Calculated results with some random noise added

{"formula": "alpha-Ge", "case": "defect pair of substitutional N and substitutional N", "xc": "approximate HSE06 hybrid DFT", "E_bind (p-type limit, EF = Ev, isolated defects minus complex) [eV]": 1.98}
{"formula": "o-HfO2", "sg": "Pca2_1, No. 29", "case": "defect pair of a Sc dopant on a Hf site and a N dopant on an O site", "xc": "approximate HSE06 hybrid DFT", "E_bind (N_{O}^3+ + Sc_{Hf}^1- ⇌ (N_{O}–Sc_{Hf})^2+, isolated defects minus complex) [eV]": 0.82}